# Output of a DFT surrogate for possibly hypothetical materials (not calculations)

With ML-r2SCAN, we obtain for the (112) surface of BaPtAl3 [I4mm] an E_surf of 0.90 J/m^2.